Surrogate-model predictions

formula & space group & system & method & remark & result \\
\hline
diamond-cubic Ge & - & tellurium–zinc complex (Te_Ge–Zn_Ge) & ML-DFT-HSE06 & - & complex binding energy (neutral defects, > 0 is attractive) 2.95 eV \\
rutile TiO2 & - & F_i migration, q=-1 & estimated DFT-r2SCAN & - & migration barrier 0.65 eV \\
ceria (CeO2) & - & molybdenum–hydrogen complex (Mo_Ce–H_i) & surrogate DFT-HSE06 & - & complex binding energy (Fermi energy at mid-gap, > 0 is attractive) 0.22 eV \\
monoclinic HfO2 & P21/c & Fe on Hf's site next to Mo on Hf's site & ML-estimated DFT-HSE06 & - & complex binding energy (Fermi energy at mid-gap, > 0 is attractive) 0.41 eV \\
GeO2 & P42/mnm & Se migration by the vacancy mechanism, rutile, on O's site, paired with a vacancy of O, charge 0 & ML-DFT-HSE06 & - & migration barrier 4.6 eV \\
zinc-blende SiGe & F-43m & Be on Si's site next to interstitial O, an ordered alloy & ML-estimated DFT-HSE06 & shallow levels aren't counted & transition level (0/2−) above Ev 0.06 eV \\
monoclinic InGaZnO4 & P2/m & vacancy–sodium complex (v_In–Na_i), an ordered alloy & ML-predicted DFT-HSE06 & - & complex binding energy (v_In× + Na_i• -> (v_In-Na_i)•, > 0 is attractive) 1.13 eV \\
cubic BAs & - & tungsten–fluorine complex (W_B–F_i) & ML-DFT-HSE06 & shallow levels aren't counted & donor level (+/0) above Ev 1.06 eV \\
C & Fd-3m & Zr migration by the vacancy mechanism, diamond-cubic, on C's site, paired with a vacancy of C, charge -2 & surrogate DFT-r2SCAN & - & migration barrier 8.64 eV \\
3C-SiC & F-43m & Cl on C's site next to Ga on C's site & ML-estimated DFT-HSE06 & shallow levels aren't counted & triple donor level (3+/2+) below Ec 2.16 eV \\
rhombohedral LaAlO3 & R-3c & Sc on La's site next to Sr on La's site & surrogate DFT-HSE06 & - & complex binding energy (Fermi energy at the conduction band edge, > 0 is attractive) 0.05 eV \\
alpha-Al2O3 & R-3c & Sn on Al's site next to interstitial Mn & ML-predicted DFT-HSE06 & - & complex binding energy (Sn_Al• + Mn_i•• -> (Sn_Al-Mn_i)•••, > 0 is attractive) -0.85 eV \\
α-quartz SiO2 & P3221 & iodine–beryllium complex (I_O–Be_i) & ML-DFT-HSE06 & shallow levels aren't counted & transition level (3+/+) above Ev 3.71 eV \\
monoclinic ordered Hf0.5Zr0.5O2 & Pc & lanthanum–chromium complex (La_Hf–Cr_i), an ordered alloy & ML-DFT-HSE06 & - & complex binding energy (La_Hf′ + Cr_i× -> (La_Hf-Cr_i)′, > 0 is attractive) 0.33 eV \\
zinc-blende CdTe & - & arsenic–niobium complex (As_Cd–Nb_Cd) & estimated DFT-HSE06 & - & complex binding energy (Fermi energy at the conduction band edge, > 0 is attractive) 0.35 eV \\
2H-MoS2 & - & oxygen–sulfur complex (O_S–S_i) & ML-DFT-HSE06 & - & complex binding energy (O_S× + S_i• -> (O_S-S_i)•, > 0 is attractive) 0.62 eV \\
cubic MgO & Fm-3m & carbon–vacancy complex (C_O–v_Mg) & ML-predicted DFT-HSE06 & - & complex binding energy (C_O× + v_Mg′′ -> (C_O-v_Mg)′′, > 0 is attractive) 0.58 eV \\
2H-WS2 & - & nitrogen–nickel complex (N_S–Ni_i) & surrogate DFT-HSE06 & shallow levels aren't counted & donor level (+/0) above Ev 0.06 eV \\
wurtzite AlN & P63mc & molybdenum–lithium complex (Mo_Al–Li_i) & estimated DFT-HSE06 & - & complex binding energy (Fermi energy at mid-gap, > 0 is attractive) -0.2 eV \\
α-SnO & P4/nmm & Ga on Sn's site next to interstitial vanadium (V, which isn't a vacancy) & surrogate DFT-HSE06 & - & complex binding energy (Ga_Sn′ + vanadium_i••• -> (Ga_Sn-vanadium_i)••, > 0 is attractive) 1.28 eV \\
c-In2O3 & - & sulfur–titanium complex (S_O–Ti_In) & ML-DFT-HSE06 & - & complex binding energy (S_O•• + Ti_In• -> (S_O-Ti_In)•••, > 0 is attractive) -0.32 eV \\
GaAs & F-43m & Bi migration by the interstitial mechanism, zinc-blende, charge +1 & ML-estimated DFT-HSE06 & - & migration barrier 1.09 eV \\
cubic Y2O3 & Ia-3 & Mo on Y's site next to interstitial H & surrogate DFT-HSE06 & shallow levels aren't counted & triple donor level (3+/2+) above Ev 2.21 eV \\
orthorhombic YF3 & - & Ge_i migration, q=+4 & ML-estimated DFT-HSE06 & - & migration barrier 2.05 eV \\